crystal	symmetry	theory	estimated energy band gap [eV]
MgNiF₄	I4₁md, No. 109	ML-hybrid DFT (HSE06)	6.6
C₁₁H₉F₃N₂O₃	P1̄, No. 2	ML-G0W0 with spin-orbit coupling	5.3